crystal & symmetry & system & functional & remark & result \\
\hline
Sc3ReSi3 & P21/c & - & ML-r²SCAN & - & spectral reflectance R(λ) at 633 nm 46.2 % \\
Ni$_{4}$CuO$_{5}$ & Immm & - & ML-r²SCAN & - & estimated minimum direct band gap 0.80 eV \\
C$_{12}$H$_{12}$O$_{2}$ & P2$_{1}$/c & - & ML-r2SCAN + spin-orbit coupling & - & VB spin splitting 0.00 meV \\
Sr3YAlGa2 & Cmme & - & ML-r²SCAN & - & stiffness coefficient c$_{13}$ 20 GPa \\
ScCoPt$_{6}$Rh$_{6}$ & Cc & - & ML-r²SCAN & - & stiffness coefficient c$_{33}$ 377 GPa \\
C$_{3}$I$_{7}$F$_{2}$NO$_{2}$Ca & P2$_{1}$/c & - & ML-r2SCAN+rVV10 & - & density 3.95 g/cm³ \\
BaSrB$_{12}$ & Fm-3m & - & ML-r²SCAN & - & imaginary part of the interband dielectric function at 5 eV 7.90 \\
Sr2GeSe4 & Ama2 & Sb on Ge's site, in the growth that favours it most & ML-r2SCAN+rVV10 with HSE06 band edges & further charges may be stable & formation energy (charge +1, Fermi level at VBM) -0.51 eV \\
NaLi$_{2}$AsS$_{4}$ & I-42m & - & ML-r2SCAN shifted to the HSE06 gap & - & n(589 nm) 2.19 \\
CuZnAlTe$_{3}$ & Cm & H in an interstitial position & ML-r2SCAN+rVV10, against HSE06's band edges & - & min(E$_{T}$ − E$_{V}$, E$_{C}$ − E$_{T}$) for the deepest defect level 0.437 eV \\
Na$_{5}$In$_{2}$SnICl$_{10}$ & C2/c & - & ML-r2SCAN+rVV10 & - & phonon free energy at 600 K -211 meV atom⁻¹ \\
K6OSeI2 & Fm-3m & - & ML-r2SCAN shifted to the HSE06 gap & - & Abbe value 13.8 \\
Cu3Zr & Pm-3m & - & ML-r²SCAN & - & spectral reflectance R(λ) at 633 nm 53.0 % \\
ScMo$_{3}$O$_{7}$(OH) & P6$_{3}$mc & - & ML-r2SCAN+U & - & energy by which FM order is favored over the best competing order -7 meV per magnetic atom \\
YAs2Sn & Fm-3m & - & ML-r²SCAN & - & Debye temperature Θ$_{D}$ based on the mean phonon frequency ⟨ω⟩ 224 K \\
Ti$_{4}$Au$_{4}$Rh & P3m1 & - & ML-r²SCAN & - & Young's modulus 118 GPa \\